Surrogate-model predictions

* cubic gallium monophosphide, Be substituting for Ga paired with the C interstitial (Be_Ga–C_i): ML-predicted HSE06 binding energy (positive if they attract) (Be_Ga(-1) + C_i(0) → Be_Ga–C_i(-1)) 0.76 eV
* beta-trisilicon tetranitride (P63/m, hexagonal), Lu substituting for Si paired with Zr substituting for Si (LuSi–ZrSi): ML-HSE06 binding energy (positive if they attract) (Lu_Si(-1) + Zr_Si(-1) → Lu_Si–Zr_Si(-2)) -0.3 eV
* ZrSiO4 (zirconium(IV) silicate) (I41/amd, tetragonal), Ga substituting for Si paired with La substituting for Zr (GaSi–LaZr): ML-predicted HSE06 binding energy (positive if they attract) (between neutral defects) 0.3 eV
* 4H-SiC (P63mc), Te on Si's site next to interstitial Be: surrogate HSE06 binding energy (positive if they attract) (Te_Si(+1) + Be_i(0) → Te_Si–Be_i(+1)) 0.71 eV
* diamond-cubic Ge (Fd-3m), O on Ge's site next to S on Ge's site: estimated HSE06 binding energy (positive if they attract) (Fermi level at the conduction band's bottom) 1.42 eV
* 2H-molybdenum(IV) sulfide, Sr substituting for Mo paired with a Mo vacancy (SrMo–VMo): estimated HSE06 binding energy (positive if they attract) (Sr_Mo(-2) + v_Mo(-1) → Sr_Mo–v_Mo(-3)) 1.18 eV
* CuAu-I ordered InGaAs2 (P-4m2), Ta on In's site next to interstitial C, an ordered alloy: ML-estimated HSE06 binding energy (positive if they attract) (Fermi level at the valence band's top) -0.03 eV
* argutite (germanium oxide), Cu interstitial paired with the Cu interstitial (Cu_i–Cu_i): ML-predicted HSE06 binding energy (positive if they attract) (between neutral defects) 1.11 eV
* wurtzite gallium mononitride, Ca substituting for Ga paired with Ge substituting for Ga (CaGa–GeGa): ML-predicted HSE06 binding energy (positive if they attract) (Ca_Ga(-1) + Ge_Ga(+1) → Ca_Ga–Ge_Ga(0)) 0.56 eV
* 2H-tungsten(IV) sulfide (P63/mmc, hexagonal), Nb substituting for W paired with Se substituting for S (NbW–SeS): estimated HSE06 binding energy (positive if they attract) (between neutral defects) -0.06 eV
* α-Al2O3 (R-3c), Mn on Al's site next to Se on O's site: estimated HSE06 binding energy (positive if they attract) (Mn_Al(-2) + Se_O(0) → Mn_Al–Se_O(-2)) 0.7 eV
* C (carbon) (Fd-3m, cubic), substitutional Te impurity paired with the Na interstitial (Te_C–Na_i): ML-predicted HSE06 binding energy (positive if they attract) (Te_C(0) + Na_i(+1) + 2 e⁻ → Te_C–Na_i(-1)) 1.83 eV
* cubic BAs (F-43m, no. 216), Br on the As site next to a B interstitial: surrogate HSE06 binding energy (positive if they attract) (between neutral defects) 1.86 eV
* h-BN (P63/mmc), Sc on B's site next to interstitial Cl: surrogate HSE06 binding energy (positive if they attract) (Sc_B(0) + Cl_i(+1) → Sc_B–Cl_i(+1)) 1.1 eV
* β-gallia, Be interstitial paired with the Cl interstitial (Be_i–Cl_i): surrogate HSE06 binding energy (positive if they attract) (Be_i(+2) + Cl_i(0) → Be_i–Cl_i(+2)) 0.31 eV
* ordered Hf0.5Zr0.5O2 (Pc, monoclinic), Sr substituting for Zr paired with an O vacancy (SrZr–VO), ordered arrangement of the alloy atoms: ML-estimated HSE06 binding energy (positive if they attract) (Sr_Zr(-2) + v_O(+1) → Sr_Zr–v_O(-1)) 1.27 eV
* monoclinic hafnium dioxide (P21/c, monoclinic), Mo substituting for Hf paired with Si substituting for Hf (MoHf–SiHf): surrogate HSE06 binding energy (positive if they attract) (between neutral defects) 0.1 eV
* α-quartz silicon(IV) oxide, Hf substituting for Si paired with the Fe interstitial (Hf_Si–Fe_i): ML-predicted HSE06 binding energy (positive if they attract) (between neutral defects) 0.47 eV
* w-aluminium nitride, Fe substituting for Al paired with Nb substituting for Al (FeAl–NbAl): ML-estimated HSE06 binding energy (positive if they attract) (Fe_Al(-1) + Nb_Al(-1) → Fe_Al–Nb_Al(-2)) 0.31 eV
* elemental silicon-I, Cr interstitial paired with the N interstitial (Cr_i–N_i): estimated HSE06 binding energy (positive if they attract) (Fermi level at mid-gap) 1.6 eV
* InGaZnO4 (P2/m), Be on Ga's site next to a vacancy of O, an ordered alloy: surrogate HSE06 binding energy (positive if they attract) (between neutral defects) 2.71 eV
* bixbyite In2O3 (Ia-3), Si on In's site next to Ti on In's site: ML-predicted HSE06 binding energy (positive if they attract) (Si_In(+1) + Ti_In(+1) → Si_In–Ti_In(+2)) -0.03 eV
* zinc blende gallium monoarsenide (F-43m, cubic), O substituting for As paired with P substituting for As (OAs–PAs): ML-estimated HSE06 binding energy (positive if they attract) (O_As(-1) + P_As(0) → O_As–P_As(-1)) 0.26 eV
* cubic calcium difluoride, As substituting for F paired with Ti substituting for Ca (AsF–TiCa): surrogate HSE06 binding energy (positive if they attract) (As_F(-1) + Ti_Ca(+1) → As_F–Ti_Ca(0)) 2.97 eV
* anatase titanium(IV) oxide, Al substituting for Ti paired with the Ni interstitial (Al_Ti–Ni_i): estimated HSE06 binding energy (positive if they attract) (Fermi level at mid-gap) 0.51 eV
* monoclinic ZrO2 (P21/c), Ba on Zr's site next to Cl on O's site: ML-HSE06 binding energy (positive if they attract) (Ba_Zr(-2) + Cl_O(+1) → Ba_Zr–Cl_O(-1)) 1.1 eV
* cuprite (dicopper oxide), Al substituting for Cu paired with Fe substituting for Cu (AlCu–FeCu): ML-predicted HSE06 binding energy (positive if they attract) (Al_Cu(0) + Fe_Cu(0) → Al_Cu–Fe_Cu(0)) 0.19 eV
* zinc blende Si0.5Ge0.5 (F-43m, cubic), As substituting for Si paired with Mg substituting for Ge (AsSi–MgGe), ordered arrangement of the alloy atoms: ML-estimated HSE06 binding energy (positive if they attract) (As_Si(+1) + Mg_Ge(-2) → As_Si–Mg_Ge(-1)) 1.2 eV
* rutile tin(IV) oxide, Al substituting for Sn paired with P substituting for O (AlSn–PO): ML-predicted HSE06 binding energy (positive if they attract) (Al_Sn(0) + P_O(+5) → Al_Sn–P_O(+5)) 2.97 eV
* zinc blende ZnSe (F-43m, cubic), Cu substituting for Zn paired with the Na interstitial (Cu_Zn–Na_i): ML-estimated HSE06 binding energy (positive if they attract) (Cu_Zn(0) + Na_i(+1) → Cu_Zn–Na_i(+1)) 0.22 eV